These calculated values have been blurred a little, so none is exact

When a Mg_Ti substitution paired with yttrium in place of one titanium atom in anatase TiO2 is calculated with approximate HSE06 (remark: the host may rearrange around Mg_Ti–Y_Ti(0)), the ε(0/-1) referenced to the valence band edge is 1.33 eV.

We ran approximate HSE06 on Mg on C's site in diamond and found that its +1/0 charge-state transition energy above the VBM is 1.41 eV.

We ran approximate HSE06 on a complex of O occupying one N site and C substituting for Ga at nearest-neighbour separation in wurtzite GaN [P63mc] and found that its +2/+1 thermodynamic level (from VBM) is 2.12 eV.

When a vacancy of Al next to a vacancy of As in zinc-blende AlAs is calculated with approximate HSE06, the position of the +1/0 level above the VBM is 0.11 eV.

We ran approximate HSE06 on lanthanum in place of one zirconium atom in HfZrO4 [Pc] (an ordered alloy) (remark: the host may rearrange around La_Zr(+1); the host may rearrange around La_Zr(+2)) and found that its ε(+2/+1) above the valence band maximum is 0.54 eV.

We ran approximate HSE06 on a complex of substitutional N on the O sublattice and the Y vacancy in cubic Y2O3 [Ia-3] (remark: N_O–v_Y(-4) may not be converged) and found that its thermodynamic -3/-4 level above the valence band is 3.97 eV.

We ran approximate HSE06 on the B_Si-Sc_Si complex in 4H-SiC (remark: at or just beyond a band edge in HSE06) and found that its transition level above valence band (+1/0) is -0.14 eV.

When the O interstitial immediately neighbouring an extra O atom between lattice sites in α-Al2O3 [R-3c] is calculated with approximate HSE06, the E(+2/+1) − E_VBM is 0.4 eV.

We ran approximate HSE06 on Be on B's site next to Be on B's site in cubic BAs [F-43m] and found that its -1/-2 charge-state transition energy above the VBM is 0.35 eV.

When Sb replacing a Si atom next to a Te_Si substitution in diamond cubic Si is calculated with approximate HSE06, the thermodynamic +1/0 level above the valence band is 1.5 eV.

We ran approximate HSE06 on Zn replacing an In atom next to a vacant In site in zinc-blende InP (remark: Zn_In–v_In(0) can rearrange into a lower defect; the host may rearrange around Zn_In–v_In(0); Zn_In–v_In can rearrange into a lower defect) and found that its 0/-3 thermodynamic level (from VBM) is 1.31 eV.

When a Ge_Si substitution next to sulfur replacing an oxygen atom in alpha-quartz SiO2 [P3221] is calculated with approximate HSE06 (remark: Ge_Si–S_O(+3) may not be converged; the host may rearrange around Ge_Si–S_O(+3)), the E(+3/+1) − E_VBM is 0.11 eV.

When the N_O-Nb_Zr pair in monoclinic ZrO2 [P21/c] is calculated with approximate HSE06, the energy of the +3/0 transition above the valence band top is 1.51 eV.

We ran approximate HSE06 on a vacant O site and a vacancy left by a missing O atom side by side in β-Ga2O3 and found that its ε(+2/0) − E_V is 3.14 eV.

When a vacancy on the La site in hexagonal La2O3 [P-3m1] is calculated with approximate HSE06 (remark: the host may rearrange around v_La(-1)), the thermodynamic -1/-3 level above the valence band is 1.22 eV.

We ran approximate HSE06 on Si on Sc's site next to Zr on Sc's site in bixbyite Sc2O3 and found that its transition level above valence band (-1/-2) is 5.36 eV.